Surrogate-model predictions

1. P4/mmm PdHg(110) on R-3m NaHF2(01-12): ML-estimated r²SCAN+rVV10 (remark: this method failed a lab check: work of separation) work of separation W_sep 0.25 J/m2